Machine-learning estimates, not calculations

Sc_C bound to a nearest-neighbour C vacancy in the +3 charge state in 4H-SiC was studied in surrogate r2SCAN, where its migration barrier equals 4.91 eV.